Rough figures, taken from calculations and perturbed at random

With approximate HSE06, we obtain for N on O's site in monoclinic ZrO2 [P21/c] a E(+4/+2) − E_VBM of 1.23 eV.